Rough figures, taken from calculations and perturbed at random

[approximate HSE06] θ-Al2O3, interstitial C atoms [-2]: energy barrier for diffusion (excluding formation) (along [0 1 0]) = 1.4 eV
[approximate HSE06] wurtzite AlN, C on N's site next to Ga on Al's site: binding energy (positive if they attract) (C_N(0) + Ga_Al(0) → C_N–Ga_Al(0)) = 0.35 eV
[approximate HSE06] 4H-SiC, B on C's site next to interstitial H: binding energy (positive if they attract) (between neutral defects) = 3.84 eV
[approximate HSE06] monoclinic HfO2 [P21/c], nearest-neighbor pair of a vacant O site and a W_Hf substitution: stabilization energy of the pair in W_Hf(+1) + v_O(+2) → W_Hf–v_O(+3) = -0.1 eV
[approximate r2SCAN] rutile SnO2, Cl on O moving with a neighbouring V_O with charge +3: diffusion barrier (in all three dimensions) = 2.14 eV
[approximate r2SCAN] Sc2O3 [Ia-3], W migration by the interstitial mechanism, bixbyite, charge +2, unpaired electrons: 2: migration barrier (in all three dimensions) = 2.63 eV
[approximate HSE06] Cu2O [Pn-3m], interstitially diffusing Co, q = +1, cuprite, unpaired electrons: 2 (remark: The search reached its limit of time before it had tried every likely hop, so a lower path is likelier than usual): migration energy (in all three dimensions) = 0.48 eV
[approximate r2SCAN] BN, interstitial S, q = 0, hexagonal: rate-limiting migration barrier (within the (0 0 1) plane) = 0.26 eV
[approximate r2SCAN] ZrO2 [P21/c], Sn_Zr + V_Zr complex, q = -4, monoclinic: migration barrier (along [0 0 1]) = 2.16 eV
[approximate HSE06] diamond cubic Si, 1NN complex of S occupying one Si site with one C atom in place of a host Si atom: binding energy of the neutral pair = 0.87 eV
[approximate HSE06] 2H-WSe2 [P63/mmc], H interstitial beside O replacing a Se atom: binding energy (positive if they attract) (O_Se(0) + H_i(+1) → O_Se–H_i(+1)) = 0.18 eV
[approximate HSE06] alpha-quartz SiO2 [P3221], C on O's site next to interstitial K: reaction energy gain for C_O(0) + K_i(+1) → C_O–K_i(+1) = -0.15 eV
[approximate HSE06] HfZrO4 [Pc], N on O's site next to a vacancy of O, an ordered alloy (remark: a level of N_O–v_O may be missing): E_B (neutral) = 2.39 eV
[approximate HSE06] α-GaN, Ca_Ga-V_N complex: E(+1/0) − E_VBM = 0.82 eV
[approximate HSE06] hafnon, HfSiO4, complex of lanthanum on the hafnium site and silicon replacing a hafnium atom: stabilization energy of the pair in La_Hf(-1) + Si_Hf(-1) → La_Hf–Si_Hf(-2) = 0.04 eV
[approximate HSE06] bulk 2H-MoS2, Br interstitial, q = -1 (remark: r2SCAN's barrier changed by -0.31 eV from the smaller supercell to the larger, so it may not be converged in the cell's size): migration energy (within the (0 0 1) plane) = 1.21 eV